(100) OsRuRe8 surface in Pm, monoclinic; ML-r2SCAN; work function: 4.91 eV
Be4ReV in F-43m, cubic; ML-r2SCAN; plasma frequency: 1.95 eV
LaSrAsSe in R3m, rhombohedral; ML-r²SCAN and r²SCAN+rVV10; static permittivity: 18.0
Cu2BeSe3 in Cc; ML-r2SCAN; energy of formation: -0.41 eV per atom
a-Co66Fe23Hf11; ML-r2SCAN (remark: a learned potential made the glass); density: 9.69 g/cm³
Hg2Zn4Sr3Ba3Br24 in I-4, tetragonal; ML-r²SCAN+U; mean electron mass: 0.53 electron masses
AlPO4(10−12) with a Ti(0001) overlayer; ML-r²SCAN+rVV10 with HSE06 band edges; electron barrier: 2.63 eV
NiYAlTiO6 in Pc, (010) surface; ML-r2SCAN; ionization potential: 6.00 eV
monoclinic titanium tetrabromide; ML-r²SCAN+rVV10 (remark: without LO-TO splitting); top optical phonon: 386 cm⁻¹
HfGa2 on InAlAs2(001); ML-r²SCAN with HSE06 band edges (remark: this method failed a lab check); electron barrier: 0.50 eV
(110) Ti6P2O surface in C2/m, monoclinic; ML-r2SCAN; adsorption energy of H by r2SCAN: -1.28 eV
MgLu2O4 in Cmcm, orthorhombic; ML-r2SCAN; static permittivity: 26.4
ordered FrNa1.75Li0.25P in Pmmn, orthorhombic; ML-HSE06; predicted band gap: 1.03 eV
HAgMoO4 in Imma, orthorhombic; ML-HSE06; electronic permittivity: 3.99
MgAs4 in P41212, Sn on As's site; ML-r²SCAN with HSE06 band edges (remark: further charges may be stable); transition level above valence band (0/-1): 0.24 eV
Cu8LaBa15O24 in C2, monoclinic; ML-r²SCAN+U and PBEsol+U; electronic permittivity: 6.13
NiGa4 in I4/m, (121) surface; an ML model of the study of adsorption in HSE06+D4 (starting from r²SCAN+rVV10's structures); adsorption energy of CO by HSE06+D4: -1.12 eV
Al16H22ORu in P-1, triclinic; ML-r²SCAN+rVV10; mean electron mass: 1.15 electron masses
Ru in P63/mmc, dilute Al solute; ML-r2SCAN; heat of solution from its element: -0.64 eV
RaLu3Si2Ag3Se11 in Fd-3m, cubic; ML-r2SCAN; bulk modulus: 54 GPa
NaAsP2O7 in P1, triclinic; ML-HSE06; predicted band gap: 6.13 eV
KMgF3(110) (Pm-3m)/CuInS2(110) (I-42d) heterostructure; ML-r²SCAN+rVV10 with HSE06 band edges; valence offset (film less substrate): -5.52 eV
YB12/GaN(000-1) stack; ML-r²SCAN with HSE06 band edges (remark: this method failed a lab check); electron barrier: -0.08 eV
ordered Cs0.5K0.5YbAs0.125P0.875 in P4mm, tetragonal; ML-r²SCAN+rVV10; predicted band gap: 0.00 eV